Estimates from a network trained on simulations for known or invented materials

| crystal | space group | case | theory | result |
|---|---|---|---|---|
| LaFeGa5Ge | P4mm | (110) surface | ML-r²SCAN | surface energy σ 0.93 J/m^2 |
| Sr$_3$SbO | Pm$\bar{3}$m | Sr_Sb + Sb_Sr antisite pair, charge: 0 | ML-r²SCAN | swap energy ΔE$_{swap}$ for two nearby atoms 4.10 eV |
| Li2ZnSe2 | P3m1 | - | ML-r²SCAN | valence-band hole effective mass 0.89 m_0 |
| potassium barium protactinium oxide (KBaPaO$_4$) | I4mm | (103)-oriented surface | ML-r2SCAN+rVV10 | ionisation energy 4.18 eV |